Surrogate-model predictions

Task: estimate the ML-predicted r2SCAN+rVV10 result for HfIr3(110) deposited on Nb3Au(100).
Answer: interfacial work of separation 5.55 J m-2

Q: What does ML-predicted r2SCAN+rVV10 give for hexagonal Co(0001) deposited on Ba3In2O6(001) (remark: this method failed a lab check: work of separation)?
A: The interfacial work of separation is 0.9 J m-2.

Task: estimate the ML-predicted r2SCAN+rVV10 result for SrMnO3(111) deposited on LiO(0001).
Answer: interfacial work of separation 1.74 J m-2

Task: estimate the ML-predicted r2SCAN+rVV10 result for Mo(110) deposited on Co2Si(100).
Answer: interfacial work of separation 5.19 J m-2

Task: estimate the ML-predicted r2SCAN+rVV10 result for P63mc MoN(11-20) on P6/mmm BaAg5(0001).
Answer: interfacial work of separation 2.4 J m-2

Task: estimate the ML-predicted r2SCAN+rVV10 result for Im-3m Na(100) on Fm-3m KCl(100) (remark: this method failed a lab check: work of separation).
Answer: interfacial work of separation 0.11 J m-2

Task: estimate the ML-predicted r2SCAN+rVV10 result for NiSb(0001) deposited on SmRh(111).
Answer: interfacial work of separation 3.31 J m-2

Q: What does ML-predicted r2SCAN+rVV10 give for ZrB12(110) deposited on Gd2Sn2O7(110) (remark: this method failed a lab check: work of separation)?
A: The interfacial work of separation is 1.97 J m-2.

Q: What does ML-predicted r2SCAN+rVV10 give for Ni(111) deposited on MoO3(100) (molybdite type) (remark: this method failed a lab check: a work of adhesion's change between two substrates)?
A: The interfacial work of separation is 1.21 J m-2.

Q: What does ML-predicted r2SCAN+rVV10 give for Nb(110) deposited on WP2(111)?
A: The interfacial work of separation is 4.06 J m-2.

Q: What does ML-predicted r2SCAN+rVV10 give for YF3(010) deposited on LiRhO2(0001)?
A: The interfacial work of separation is 0.38 J m-2.

Task: estimate the ML-predicted r2SCAN+rVV10 result for PbSe(100) deposited on MgSe2(100).
Answer: interfacial work of separation 0.71 J m-2

Q: What does ML-predicted r2SCAN+rVV10 give for Fm-3m Rb2TeCl6(111) on I41/amd YVO4(100)?
A: The interfacial work of separation is 0.52 J m-2.

Q: What does ML-predicted r2SCAN+rVV10 give for SrSn(010) deposited on Ti3SiC2(0001)?
A: The interfacial work of separation is 1.79 J m-2.

Task: estimate the ML-predicted r2SCAN+rVV10 result for FeSn(0001) deposited on Ta5N6(0001).
Answer: interfacial work of separation 2.74 J m-2

Task: estimate the ML-predicted r2SCAN+rVV10 result for NiSb(10-11) deposited on CuAl(001).
Answer: interfacial work of separation 3.26 J m-2

Task: estimate the ML-predicted r2SCAN+rVV10 result for I41/amd Sn(110) on P6222 NbGe2(0001).
Answer: interfacial work of separation 1.86 J m-2

Q: What does ML-predicted r2SCAN+rVV10 give for Sb2Te(0001) deposited on TiTc(111)?
A: The interfacial work of separation is 3.48 J m-2.

Q: What does ML-predicted r2SCAN+rVV10 give for NbRu(111) deposited on Sr4P2O(101) (remark: this method failed a lab check: work of separation)?
A: The interfacial work of separation is 2.08 J m-2.

Task: estimate the ML-predicted r2SCAN+rVV10 result for ThIr5(10-10) deposited on Zr2Si(211).
Answer: interfacial work of separation 4.88 J m-2

Q: What does ML-predicted r2SCAN+rVV10 give for Sc5Si3(10-10) deposited on KMgF3(110) (remark: this method failed a lab check: work of separation)?
A: The interfacial work of separation is 1.32 J m-2.

Task: estimate the ML-predicted r2SCAN+rVV10 result for TaNi3(100) deposited on PtSn2(111).
Answer: interfacial work of separation 2.56 J m-2

Task: estimate the ML-predicted r2SCAN+rVV10 result for PrMg(110) deposited on ScSi(010).
Answer: interfacial work of separation 1.64 J m-2

Task: estimate the ML-predicted r2SCAN+rVV10 result for TaNi3(010) deposited on BaS3(100) (remark: this method failed a lab check: work of separation).
Answer: interfacial work of separation 3.24 J m-2

Task: estimate the ML-predicted r2SCAN+rVV10 result for Fm-3m Co2MnGa(110) on Fm-3m Ir2P(110).
Answer: interfacial work of separation 4.47 J m-2

Q: What does ML-predicted r2SCAN+rVV10 give for Sr2Sn(001) deposited on SrCaSi(100)?
A: The interfacial work of separation is 0.87 J m-2.

Task: estimate the ML-predicted r2SCAN+rVV10 result for F-43m InP(110) on Fddd Ag2SeO4(011).
Answer: interfacial work of separation 1.14 J m-2

Q: What does ML-predicted r2SCAN+rVV10 give for F-43m GaP(100) on I4/mmm Sr3Ti2O7(001)?
A: The interfacial work of separation is 1.19 J m-2.

Q: What does ML-predicted r2SCAN+rVV10 give for Ca(001) deposited on LiYF4(101) (scheelite type) (remark: this method failed a lab check: a work of adhesion's change between two substrates)?
A: The interfacial work of separation is 0.61 J m-2.

Q: What does ML-predicted r2SCAN+rVV10 give for ErAs(100) deposited on LaCu2(10-10)?
A: The interfacial work of separation is 1.8 J m-2.

Task: estimate the ML-predicted r2SCAN+rVV10 result for CoAl(110) on TiO2(001) (anatase structure) (remark: this method failed a lab check: a work of adhesion's change between two substrates).
Answer: interfacial work of separation 1.4 J m-2

Q: What does ML-predicted r2SCAN+rVV10 give for Pnnm RuP2(010) on P31c Si3N4(10-10)?
A: The interfacial work of separation is 2.05 J m-2.